| crystal | space group | method | permittivity at 633 nm (ε1) |
|---|---|---|---|
| ReFeNi2 | Pmmn | ML-r2SCAN | 6.1 |
| triclinic GeMg3MoRhSi | P1 | ML-r2SCAN | 5.9 |
| orthorhombic CaGe3Ir | Cmmm | ML-r2SCAN | 1.1 |
| rhombohedral Ac4Al4Cu4NiPt3 | R3m | ML-r2SCAN | -5.9 |
| ZrWV2 | P4/mmm | ML-r2SCAN | 1.4 |
| orthorhombic RuTaTe | Pnma | ML-r2SCAN | 14.6 |
| orthorhombic Pd3Rh2Ti2Zr | Amm2 | ML-r2SCAN | 8.8 |
| tetragonal AgGa3La2Sb4 | P-4m2 | ML-r2SCAN | 3.2 |
| tetragonal Au6La3SbSn | P4mm | ML-r2SCAN | -2.2 |
| tetragonal B2LaRu2 | I4/mmm | ML-r2SCAN | 9.2 |
| Y3Cu4Al2 | C2/m | ML-r2SCAN | -9.6 |
| tetragonal Ga2Ir4MgPd | P4/mmm | ML-r2SCAN | 0.2 |
| tetragonal OReScZr2 | P4/mmm | ML-r2SCAN | 3.6 |
| orthorhombic Ca3In5La3Pt | Fmm2 | ML-r2SCAN | -4.3 |
| Si2GeB2Ir3Au | R3m | ML-r2SCAN | 3.7 |
| trigonal Nb6Si8Ti3V | P-31m | ML-r2SCAN | 2.4 |
| orthorhombic BaGeLa2 | Pnma | ML-r2SCAN | -0.2 |
| Hf2BiSe6 | C2/m | ML-r2SCAN+rVV10 | 10.2 |
| rhombohedral Ge2NbS2Se3 | R32 | ML-r2SCAN+rVV10 | 10.9 |
| ScRu2B | P4/mmm | ML-r2SCAN | 1.5 |
| orthorhombic InPd4 | Fdd2 | ML-r2SCAN | -7.8 |
| tetragonal Ga3Ru4Sm2Zn | P-4m2 | ML-r2SCAN | -4.6 |
| orthorhombic Ac4CO3 | Cmmm | ML-r2SCAN | 0.0 |
| Ti4RhIr2 | R-3m | ML-r2SCAN | 7.2 |
| tetragonal CLaSiY2 | P4/mmm | ML-r2SCAN | 6.2 |
| monoclinic Cu2FeLa6 | P21/c | ML-r2SCAN | -8.0 |
| tetragonal As4Co26Pd3Pt7Sr2 | P4/mmm | ML-r2SCAN | -5.9 |
| trigonal MgMo2N6Ni4Sc | P31m | ML-r2SCAN | 7.2 |
| SrCu2Al2 | I4/mmm | ML-r2SCAN | -12.9 |
| orthorhombic La5Mn2Ni | Pbam | ML-r2SCAN | -6.3 |
| HgSn2N2 | C2/m | ML-r2SCAN+rVV10 | 6.6 |
| tetragonal Ga3SnSr2Zn4 | P-4m2 | ML-r2SCAN | 0.3 |